None of the values below was calculated or measured; each is a machine-learned estimate of what the named method would yield. Some random noise has been added.

The surrogate HSE06 prediction for the binding energy (positive if they attract) (between neutral defects) of an Au–Cl defect pair (Au$_\text{Si}$–Cl$_\text{i}$) in Si-I is 1.0 eV.
Based on surrogate r2SCAN, the bulk-to-interface segregation energy for one C atom in an interstitial position at the interface of Si(111) with an overlayer of IrGe (MnP type) (remark: an idealized interface) is estimated at -1.8 eV.
The surrogate r2SCAN functional places the segregation energy for a single In atom replacing Si placed at the HfRh₃-on-Si(110) interface (remark: an idealized interface) at -1.8 eV.
Turning to Te_O–Mn_i in hexagonal La2O3, the surrogate HSE06 complex binding energy (isolated defects minus complex) for neutral defects amounts to about 0.0 eV.
With surrogate HSE06, the association energy (positive means attraction) for neutral defects for a V_O-Zn_Sc pair in cubic Sc2O3 (Ia-3) is about 3.8 eV.
For a complex of a Si vacancy and substitutional Ba on the Si site (V_Si–Ba_Si) in 4H-carborundum (P6_3mc, hexagonal), the surrogate HSE06 pairing energy for neutral pair from neutral constituents (positive means attraction) is 3.48 eV.
